Learned estimates of DFT results for possibly hypothetical materials.

ML-r2SCAN+U shifted to the HSE06 gap predicts that MnFeVO6 (P-31c) has a refractive index at 589 nm of 3.34.

ML-r2SCAN shifted to the HSE06 gap gives BeYSiN3 (R3c) a refractive index at 589 nm of 2.28.